Ba3Sr5 (No. 65) by ML-r²SCAN → intraband plasma frequency 1.73 eV
Y2RuO (No. 59) by ML-r2SCAN, from the Fermi surface → ⟨ħω_p⟩ 2.16 eV